Machine-learning estimates, not calculations

When sodium in an interstitial position neighboring a missing oxygen atom in polar orthorhombic hafnia in #29 is calculated with ML-predicted HSE06, the Eb (V_{O}^{1-} + Na_{i}^{1+} ⇌ (V_{O}–Na_{i})^{0}, isolated defects minus complex) is 0.95 eV.